Machine-learning estimates, not calculations

According to surrogate HSE06 hybrid DFT, the Sn_Hf-C_Hf associate in monoclinic hafnium oxide (remark: shallow levels aren't counted) has a transition level above valence band (+1/0) of 0.84 eV.
At the ML-estimated HSE06 hybrid DFT level, the v_P-Mo_In associate in indium phosphide (InP) (remark: shallow levels aren't counted) shows a transition level above valence band (+3/+2) of 0.04 eV.
According to ML-predicted HSE06 hybrid DFT, the Oᵢ-Sc_Si associate in 4H-silicon carbide (space group #186) has a binding energy (positive if they attract) (Sc_Si(-1) + O_i(-2) → Sc_Si–O_i(-3)) of -0.15 eV.
According to ML-predicted HSE06 hybrid DFT, the v_O-B_Zr associate in ordered Hf₀.₅Zr₀.₅O₂ (space group #7) (ordered alloy structure) (remark: shallow levels aren't counted) has a transition level above valence band (-1/-2) of 5.11 eV.
According to ML-predicted HSE06 hybrid DFT, the Na_Zn-F_S associate in zinc-blende ZnS (space group #216) has a binding energy (positive if they attract) (between neutral defects) of 4.35 eV.
At the ML-estimated HSE06 hybrid DFT level, Ti on Y's site next to interstitial Li in cubic Y2O3 (space group Ia-3) shows a binding energy (positive if they attract) (between neutral defects) of 1.13 eV.
At the estimated HSE06 hybrid DFT level, the W_Sn-F_O associate in rutile tin dioxide shows a binding energy (positive if they attract) (F_O(+1) + W_Sn(+2) → F_O–W_Sn(+3)) of -0.74 eV.
At the estimated HSE06 hybrid DFT level, the Naᵢ-v_Si associate in disilicon dinitride oxide (Si₂N₂O) (space group #36) (remark: shallow levels aren't counted) shows a transition level below conduction band (0/-1) of 4.98 eV.